Estimates, from a fitted model

Per our discussion, La0.31Sm0.69As has an ML-estimated electrical resistivity of 45.5 μΩ cm.